Crystal; Method; Remark; Work of separation [J/m²]
bcc W (110) on KHgF3 (100); ML-r2SCAN+rVV10; this method failed a lab check; 3.41